ML MoS$_2$ covered by a-B$_{0.6}$Sc$_{0.4}$O$_{1.5}$ by ML-r2SCAN with hybrid band edges (remark: a learned potential made the glass; this method failed a lab check) => conduction band discontinuity (B$_{0.6}$Sc$_{0.4}$O$_{1.5}$ relative to MoS$_2$) 2.8 eV
orthorhombic PdSi (101)/tetragonal ZrO$_2$ (001) interface, fit 2 by ML-r2SCAN+rVV10 with HSE06 band edges (remark: this method failed a lab check) => barrier height Φ$_{Bn}$ 1.2 eV
Sn2BiIr intermetallic [Cmcm], (0 1 0) face by ML-r2SCAN => work function 4.1 eV
a-Si$_{0.6}$W$_{0.29}$Zr$_{0.11}$O$_{1.72}$N$_{0.38}$ by ML-r2SCAN (remark: a learned potential made the glass) => static dielectric constant 8
a-In$_2$O$_3$–GeO$_2$–B$_2$O$_3$–ZrO$_2$ (39.7 mol% In$_2$O$_3$, 33.6 mol% GeO$_2$, 13 mol% B$_2$O$_3$, 13.7 mol% ZrO$_2$) by ML-r2SCAN+rVV10 (remark: a learned potential made the glass) => energy of formation from the elements -2.1 eV/atom
Hf [P63/mmc], dilute Ti solute by ML-r2SCAN => heat of solution with respect to the pure elemental solute 0.2 eV
tetragonal FePt (001)/cubic TmAu (110), fit 3 by ML-r2SCAN+rVV10 (remark: this method failed a lab check) => W$_{sep}$ 3.6 J/m2
Fr$_2$Ac$_2$Zr$_2$Se$_7$S [R$\bar{3}$m] by ML-r2SCAN+rVV10 (remark: without LO-TO splitting) => highest optical phonon frequency at Γ 286 1/cm